Surrogate-model predictions for real and hypothetical materials (not first-principles results).

* Co4CdFe2SnO8 (space group P-1): ML-HSE06 estimated band gap 1.32 eV
* osmium sesquisilicide (Os2Si3) (space group P-4c2): ML-GW (G0W0@r2SCAN) estimated band gap 1.19 eV
* CeGe5PbC2O18 (space group P2): ML-HSE06 estimated band gap 2.82 eV
* CoIn2Se4 (space group I-42m): ML-HSE06 estimated band gap 1.87 eV
* zinc metastannate (ZnSnO3) (space group R-3): ML-DD-r2SCANH with spin-orbit coupling estimated band gap 4.36 eV
* LiMn2CuO2S2 (space group P-4m2): ML-HSE06 estimated band gap 0.00 eV
* Mg6Al3N7 (space group F-43m): ML-GW (G0W0@r2SCAN) estimated band gap 3.45 eV
* Na2Sr3LiN3 (space group R3): ML-DD-RSH-CAM with spin-orbit coupling estimated band gap 1.94 eV
* Rh2SnAs (space group P-6m2): ML-HSE06 estimated band gap 0.00 eV
* C13H14Sb2O (space group P-1): ML-HSE06 estimated band gap 3.39 eV
* Sc23RhSe12S24 (space group Pmm2): ML-HSEsol estimated band gap 1.59 eV
* Li3In7P8 (space group Pba2): ML-DD-r2SCANH with spin-orbit coupling estimated band gap 1.56 eV
* NaZnCoF6 (space group C2/c): ML-HSE06 estimated band gap 3.85 eV
* Sr4Pt3Ag (space group Pmm2): ML-HSE06 estimated band gap 0.00 eV
* Ag2Ge3Br8 (space group C2/m): ML-HSE06 estimated band gap 2.90 eV
* Lu4Si3O12 (space group P-1): ML-HSE06 estimated band gap 6.49 eV
* Cs5LaBi4Se10 (space group Cmcm): ML-HSE06 estimated band gap 1.75 eV
* C11H6ICuO4S (space group P-1): ML-HSE06 estimated band gap 2.69 eV
* MgPdF6 (space group P312): ML-HSE06 estimated band gap 4.23 eV
* CsRbBaBeBr6 (space group P21): ML-HSE06 estimated band gap 5.54 eV
* Rb2La2PoSe3 (space group Pc): ML-HSE06 estimated band gap 2.26 eV
* Ba4Ta2O9 (space group C2/c): ML-HSE06 estimated band gap 5.23 eV
* KAsO4 (space group Pnma): ML-HSE06 estimated band gap 5.14 eV
* In24SnSi23O72 (space group P312): ML-HSE06 estimated band gap 3.52 eV